A fitted model's guesses for real and hypothetical materials:

Crystal; Theory; E_c(film) - E_c(substrate) [eV]
tetragonal CuGaSe₂ (101) with a hexagonal Al₅C₃N (0001) overlayer; ML-r²SCAN+rVV10 with HSE06 band edges; 0.99